# Predictions of a model fitted to DFT for materials that may not exist (not first-principles results)

Crystal, Space group, Functional, States at the Fermi level [per eV per atom]
tetragonal BaSr3Zn4, "P4/mmm, No. 123", ML-r2SCAN, 0.665
monoclinic IrMn2Pd9Sr2Zr, "Cm, No. 8", ML-r2SCAN, 0.494
rhombohedral CaEu4Pu3Te8, "R-3m, No. 166", ML-r²SCAN+U, 0.542
triclinic Pt2Rh13, "P-1, No. 2", ML-r2SCAN, 1.38
tetragonal Au8PdTi4, "I4/mmm, No. 139", ML-r2SCAN, 0.539
monoclinic Ge6Hf2In5Zn6Zr3, "P2/m, No. 10", ML-r2SCAN, 0.271
trigonal H2SSc2, "P-3m1, No. 164", ML-r2SCAN, 0.228
hexagonal LaPtSb, "P6_3/mmc, No. 194", ML-r²SCAN+rVV10, 0.216
Ag12Sb3AsC4, P4/mmm, ML-r2SCAN, 0.225
hexagonal MgTe2Ti6, "P-62m, No. 189", ML-r2SCAN, 0.618
monoclinic RhSV, "C2/m, No. 12", ML-r²SCAN+rVV10, 0.413
orthorhombic Pd4Pt2Si6Ti15, "Cmce, No. 64", ML-r2SCAN, 0.686
tetragonal NiSc2Zn, "P4/mmm, No. 123", ML-r2SCAN, 0.648
monoclinic Mg4TiZr2, "C2/m, No. 12", ML-r2SCAN, 0.575
hexagonal Al3Ga2Sr3, "P6_3/mmc, No. 194", ML-r2SCAN, 0.374
rhombohedral Au4Ga3InSr2, "R3m, No. 160", ML-r2SCAN, 0.420